Estimates, from a fitted model

Table. ML-estimated melting point [kelvins].
I2O7, 460
ZnCo, 1300
CsPBi2Te3Se2, 830
Co2(SO4)3, 1000
Rb2ZnGeS4, 1100
Zn1.002S0.194Te0.776Sb0.028, 1500
Cs2HgPdI8, 600
Ca0.91Sr0.09F2, 1600
Cs3MnCl5, 810
PrNd, 1200
Ho26V8In9, 1400
TbSBr, 1500
EuBr3, 880
S3O10, 240
Ta5Ge3, 2400
AgS3F13, 280